Surrogate-model predictions

At the ML-estimated r2SCAN+rVV10 level, Fm-3m BaSe(100) on P63mc ZnO(0001)A shows an ideal work of separation of 1 J/m². According to ML-estimated r2SCAN+rVV10, cubic Ba<sub>2</sub>MgWO<sub>6</sub>(111) deposited on hexagonal InGaO<sub>3</sub>(0001) has an ideal work of separation of 1.1 J/m². According to ML-estimated r2SCAN+rVV10, the Mg-ended MgB<sub>2</sub>(0001) (aluminium diboride type)–Co(0001) interface (remark: this method has passed no lab check, and failed one on pairs that react) has an ideal work of separation of 3.2 J/m². At the ML-estimated r2SCAN+rVV10 level, hexagonal C(0001) deposited on orthorhombic CrB(111) shows an ideal work of separation of 0.2 J/m². At the ML-estimated r2SCAN+rVV10 level, hexagonal Ti<sub>2</sub>AlN(0001) deposited on rhombohedral PtCoO<sub>2</sub>(0001) shows an ideal work of separation of 8 J/m². At the ML-estimated r2SCAN+rVV10 level, cubic Cs(100) deposited on tetragonal Ba<sub>2</sub>ZnN<sub>2</sub>(101) (remark: this method failed a lab check: work of separation) shows an ideal work of separation of 0.5 J/m². At the ML-estimated r2SCAN+rVV10 level, tetragonal NbP(103) deposited on monoclinic NbSe<sub>3</sub>(10-1) shows an ideal work of separation of 0.6 J/m². At the ML-estimated r2SCAN+rVV10 level, cubic Ni(111) deposited on hexagonal Pt<sub>2</sub>Ge(10-11) shows an ideal work of separation of 3.4 J/m². At the ML-estimated r2SCAN+rVV10 level, cubic HfW<sub>2</sub>(100) deposited on cubic PdGa(100) shows an ideal work of separation of 3.7 J/m². According to ML-estimated r2SCAN+rVV10, hexagonal Hf(0001) deposited on tetragonal In(110) has an ideal work of separation of 2.6 J/m². At the ML-estimated r2SCAN+rVV10 level, NiAl(110) on BeO(11−20) (wurtzite structure) (remark: this method failed a lab check: a work of adhesion's change between two substrates) shows an ideal work of separation of 0.5 J/m². According to ML-estimated r2SCAN+rVV10, orthorhombic Nb<sub>3</sub>B<sub>4</sub>(001) deposited on tetragonal AlInAs<sub>2</sub>(112) [zincblende (110)] (remark: this method failed a lab check: work of separation) has an ideal work of separation of 2.6 J/m². At the ML-estimated r2SCAN+rVV10 level, Pnma Ni2Si(001) on P-6m2 TaN(11-20) shows an ideal work of separation of 4.2 J/m². According to ML-estimated r2SCAN+rVV10, CuPd(110) on VC(001) (rock salt structure) (remark: this method has passed no lab check, and failed one on pairs that react) has an ideal work of separation of 2.7 J/m². According to ML-estimated r2SCAN+rVV10, P63/m Nb3Te4(10-10) on F-43m CuBr(100) (remark: this method failed a lab check: work of separation) has an ideal work of separation of 0.9 J/m². According to ML-estimated r2SCAN+rVV10, Sr(111) on MgWO4(−111) (wolframite structure) (remark: this method failed a lab check: a work of adhesion's change between two substrates) has an ideal work of separation of 1.3 J/m².